Crystal; Space group; Functional; Energy separation to the next valence band of the same spin [eV]
Co2TiGe4O12; P4/nbm; ML-r²SCAN+U; 0.00
tetragonal Ra2CoTcSe6; No. 98; ML-r²SCAN+U; 0.04
tetragonal CrTiNbO6; No. 102; ML-r²SCAN+U; 0.00
hexagonal Cs3Cr2Br9; No. 194; ML-r²SCAN+U+rVV10; 0.00
RbRuF5; Pmmn; ML-DFT (r2SCAN); 0.01
Ba2MnHfSe5; Cmc21; ML-r²SCAN+rVV10; 0.01
NiPO4; Pna21; ML-r²SCAN+U; 0.00
monoclinic CsVAs2S7; No. 5; ML-r²SCAN+rVV10; 0.12